Learned estimates of DFT results for materials that may not exist:

At the ML-r²SCAN level, Sr3In on amorphous HfO2 (remark: a learned potential made the glass; this method failed a lab check) shows an effective work function of 3.21 eV.

At the ML-r²SCAN level, cobalt-iron-nickel glass (78 at.% Co, 13 at.% Fe and 9 at.% Ni) (remark: a learned potential made the glass; the modulus is about 15% above a fully relaxed glass's) shows a Young's modulus of 156 GPa.

According to ML-r²SCAN+rVV10, a (0 0 1)-oriented TaAgO$_{3}$ surface [C2/m] has an ionization energy of 5.87 eV.

At the ML-r²SCAN+rVV10 level, a (1 0 2)-oriented BeAgAsO$_{4}$ surface [I-4] shows an ionization energy of 6.71 eV.

According to ML-r²SCAN+rVV10 with HSE06 band edges, the CaSnF$_{6}$(01-12)/Sr$_{3}$P$_{2}$O$_{8}$(01-12) interface has a valence offset (film less substrate) of -3.35 eV.

According to ML-r²SCAN+rVV10 with HSE06 band edges, the Pb(110)/1L-MoSi$_{2}$N$_{4}$ junction (remark: this method failed a lab check) has an electron barrier of 0.12 eV.

At the ML-r²SCAN level, a neutral Ti vacancy in Ti2GaN [R-3m] (Ti-rich) shows a defect formation energy of 2.96 eV.

At the ML-r²SCAN level, the Ni$_{2}$Ga$_{3}$/c-BN(110) contact shows an interface energy of 3.93 J/m².

At the ML-r²SCAN+rVV10 with HSE06 band edges level, the point defect $\mathrm{Sb_{K}}$ in Mo$_{3}$K$_{2}$S$_{4}$ [R-3] (remark: further charges may be stable) shows a transition level above valence band (0/-1) of 1.28 eV.

According to ML-HSE06 + spin-orbit coupling, a GaAs$_{0.625}$Sb$_{0.375}$/Al$_{0.6875}$Ga$_{0.3125}$As heterostructure (substrate: Al$_{0.625}$Ga$_{0.375}$As(001)) (remark: this method failed a lab check) has a hole barrier from the first layer into the second of 0.96 eV.

According to ML-r²SCAN+rVV10, the (100) surface of ZrBi3 [Cmcm] has a surface energy of 0.60 J/m2.

According to ML-r²SCAN+rVV10, Pb(001) on In2O3(11−20) (corundum structure) (remark: this method failed a lab check) has a work of separation of 0.79 J/m².

According to ML-r²SCAN, Tm2PdGe [P21/m] (remark: 4f levels left out) has an estimated band gap of 0.00 eV.

At the ML-r²SCAN+rVV10 with HSE06 band edges level, the La(111)–AlPO$_{4}$(10−12) interface shows an electron barrier of 2.08 eV.

At the ML-HSE level, the point defect $\mathrm{Te_{Ga}}$ in Ga$_{2}$CdTe$_{4}$ [I-4] (remark: further charges may be stable) shows a transition level above valence band (0/-1) of 1.08 eV.

According to ML-r²SCAN, InLiF$_{4}$ [I4$_{1}$/a] (at T = 300 K) has an isotopically pure lattice thermal conductivity of 3.6 W/(m K).